Estimated by a model fitted to DFT

R32 Ni3Se2(01-12) on R-3m PdCoO2(01-12)
functional: ML-predicted r²SCAN+rVV10
W$_{sep}$: 1.1 J/m2

cubic lanthanum(100) with a titanium nitride (100) overlayer
functional: ML-predicted r²SCAN+rVV10
W$_{sep}$: 1.69 J/m2

I4/mmm La2BiO2(101) on Pnma Cr3C(011)
functional: ML-predicted r²SCAN+rVV10
W$_{sep}$: 2.38 J/m2

lanthanum oxyselenide (0001) with a lithium sulfide (111) overlayer
functional: ML-predicted r²SCAN+rVV10
W$_{sep}$: 1.31 J/m2

Pm-3m NdZn(110) on P-62m SrP(10-10)
functional: ML-predicted r²SCAN+rVV10
remark: this method failed a lab check: work of separation
W$_{sep}$: 1.55 J/m2

P-6m2 MoP(10-11) on P6/mmm MgB2(10-11)
functional: ML-predicted r²SCAN+rVV10
W$_{sep}$: 2.99 J/m2

R-3m Y2C(0001) on I41/amd Sn(110)
functional: ML-predicted r²SCAN+rVV10
W$_{sep}$: 2.38 J/m2

tetragonal hafnium oxide (100) with a tungsten ditelluride (001) overlayer
functional: ML-predicted r²SCAN+rVV10
remark: this method failed a lab check: work of separation
W$_{sep}$: 0.41 J/m2

I41/a CaWO4(112) on P63/m Sr3GaN3(0001)
functional: ML-predicted r²SCAN+rVV10
W$_{sep}$: 0.85 J/m2

Cu$_{3}$VS$_{4}$(100) with a manganese selenide (100) overlayer
functional: ML-predicted r²SCAN+rVV10
W$_{sep}$: 1 J/m2

titanium disilicide (001) (Fddd) with an actinium(111) overlayer
functional: ML-predicted r²SCAN+rVV10
W$_{sep}$: 2.28 J/m2

Ti$_{3}$InN(111) with a CoGa(111) overlayer
functional: ML-predicted r²SCAN+rVV10
W$_{sep}$: 4.41 J/m2

Pmmn RuB2(100) on R-3c AlF3(0001)
functional: ML-predicted r²SCAN+rVV10
remark: this method failed a lab check: work of separation
W$_{sep}$: 0.97 J/m2

thallium monoselenide (100) with a silver thioarsenite (11-20) overlayer
functional: ML-predicted r²SCAN+rVV10
W$_{sep}$: 0.39 J/m2

sodium(100) with a platinum digermanide (110) overlayer
functional: ML-predicted r²SCAN+rVV10
W$_{sep}$: 1.37 J/m2

copper vanadium selenide (100) with an YRh$_{2}$(100) overlayer
functional: ML-predicted r²SCAN+rVV10
remark: this method failed a lab check: work of separation
W$_{sep}$: 1.9 J/m2

Ba(110) on Li3PO4(110) (lithiophosphate structure)
functional: ML-predicted r²SCAN+rVV10
remark: this method failed a lab check: a work of adhesion's change between two substrates
W$_{sep}$: 0.49 J/m2

strontium hafnate (010) with a hafnium dihydride (101) overlayer
functional: ML-predicted r²SCAN+rVV10
remark: this method failed a lab check: work of separation
W$_{sep}$: 1.54 J/m2

aluminum nitride (10-10) with a TiTc(100) overlayer
functional: ML-predicted r²SCAN+rVV10
remark: this method failed a lab check: work of separation
W$_{sep}$: 2.64 J/m2

Im-3m Na(111) on P213 RhSi(111)
functional: ML-predicted r²SCAN+rVV10
W$_{sep}$: 1.71 J/m2

titanium disilicide (021) (Cmcm) with a trinickel silicide (110) overlayer
functional: ML-predicted r²SCAN+rVV10
W$_{sep}$: 4.42 J/m2

hafnium(10-10) with a lanthanum bismuthide (100) overlayer
functional: ML-predicted r²SCAN+rVV10
W$_{sep}$: 2.02 J/m2

AlInN$_{2}$(010) [wurtzite (10-10)] with a magnesium dititanate (110) overlayer
functional: ML-predicted r²SCAN+rVV10
W$_{sep}$: 2.1 J/m2

magnesium diboride (0001) with a TaRu(110) overlayer
functional: ML-predicted r²SCAN+rVV10
W$_{sep}$: 6.12 J/m2

cesium oxide (0001) with an antimony(01-15) overlayer
functional: ML-predicted r²SCAN+rVV10
remark: this method failed a lab check: work of separation
W$_{sep}$: 0.39 J/m2

antimony selenide (100) with a PtIn$_{2}$(111) overlayer
functional: ML-predicted r²SCAN+rVV10
remark: this method failed a lab check: work of separation
W$_{sep}$: 0.5 J/m2

Si$_{3}$Ge(112) [diamond structure (110)] with a MgAu(110) overlayer
functional: ML-predicted r²SCAN+rVV10
remark: this method failed a lab check: work of separation
W$_{sep}$: 2.04 J/m2

gadolinium scandate (100) with a MnPd(101) overlayer
functional: ML-predicted r²SCAN+rVV10
remark: this method failed a lab check: work of separation
W$_{sep}$: 2.03 J/m2

tin dioxide (110) with a palladium sulfide (101) overlayer
functional: ML-predicted r²SCAN+rVV10
W$_{sep}$: 1.1 J/m2

calcium iodide (0001) with a tantalum(100) overlayer
functional: ML-predicted r²SCAN+rVV10
remark: this method failed a lab check: work of separation
W$_{sep}$: 0.31 J/m2

cubic lanthanum(111) with a scandium monogermanide (111) overlayer
functional: ML-predicted r²SCAN+rVV10
W$_{sep}$: 1.98 J/m2

AlB2-type yttrium disilicide (10-11) with an iron(110) overlayer
functional: ML-predicted r²SCAN+rVV10
W$_{sep}$: 3.42 J/m2